Output of a DFT surrogate.

Within ML-r2SCAN meta-GGA, tetragonal SrCeRh2N2 (P-4m2, No. 115) is found to have an estimated energy band gap of 0.0 eV.